Predictions of a model fitted to DFT

With an ML model of the study of adsorption in HSE06 (starting from r2SCAN's structures), we obtain for a (0001)-oriented GdMg3Co8 surface (space group #160) a HSE06 ΔE_ads(H) of -0.66 eV. With ML-RPBE, we obtain for a (100)-oriented VSi surface (space group #63) an adsorption energy of CO calculated with the RPBE functional of -1.42 eV. Calculations on a (131)-oriented AlCo5 surface (space group #65) with ML-r2SCAN meta-GGA yield an adsorption energy of NH3 calculated with the r²SCAN functional of -0.92 eV. Calculations on the (116) surface of Cs4Mn3Cl10 (space group I4/mmm) with an ML model of the study of adsorption in HSE06+D4 (starting from r2SCAN's structures) yield an OH adsorption energy (HSE06+D4) of 1.27 eV. With ML-RPBE, we obtain for a (100)-oriented Gd3CaAg2 surface (space group #12) an adsorption energy of atomic hydrogen at the GGA-RPBE level of -0.70 eV. Calculations on a (01-12)-oriented CoAu7Zn4Sb12 surface (space group #148) with an ML model of the study of adsorption in HSE06 (starting from r2SCAN+rVV10's structures) yield an energy of adsorption of CO from the Heyd–Scuseria–Ernzerhof (HSE06) functional of -0.96 eV. With ML-RPBE, we obtain for a (110)-oriented AsP3Pd4 surface (space group #216) an adsorption energy of CO calculated with the RPBE functional of -0.47 eV. Calculations on a (211)-oriented SrZn3O4 surface (space group #223) with ML-RPBE yield an adsorption energy of atomic hydrogen at the GGA-RPBE level of -0.06 eV. Calculations on the (103) surface of BaRh2Bi2 (space group I4/mmm) with ML-BEEF-vdW, on RPBE's structures yield an adsorption energy ΔE_H calculated with the BEEF-vdW functional of 0.01 eV. Calculations on a (01-15)-oriented CaAlAsS surface (space group #160) with an ML model of the study of adsorption in HSE06 (starting from r2SCAN's structures) yield a HSE06 ΔE_ads(S) of -0.62 eV. Calculations on a (201)-oriented CaHfSiNiSn surface (space group #123) with ML-RPBE yield an adsorption energy of CO calculated with the RPBE functional of -1.51 eV. Calculations on a (111)-oriented Mg3ZnTe4 surface (space group #215) with ML-RPBE yield an adsorption energy of CH3 calculated with the RPBE functional of 1.32 eV. With an ML model of the study of adsorption in HSE06+D4 (starting from r2SCAN's structures), we obtain for the (010) surface of HfVO4 (space group P2/c) an OH adsorption energy (HSE06+D4) of 0.44 eV. Calculations on the (201) surface of Ta7Mn4VB8 (space group P4/mbm) with ML-RPBE yield an adsorption energy of atomic nitrogen at the GGA-RPBE level of -1.70 eV. With an ML model of the study of adsorption in HSE06 (starting from r2SCAN's structures), we obtain for a (31-2)-oriented Ta2V3Sb4 surface (space group #12) a HSE06 ΔE_ads(O) of -1.23 eV. With an ML model of the study of adsorption in HSE06 (starting from r2SCAN's structures), we obtain for the (10-2) surface of Pt5S4 (space group P21/c) a HSE06 ΔE_ads(O) of 1.76 eV.